Estimated by a model fitted to DFT

Calculations on Zn_i [0] in ZrO2 (P21/c) (monoclinic) with estimated r2SCAN yield a hopping barrier for long-range diffusion of 2.14 eV.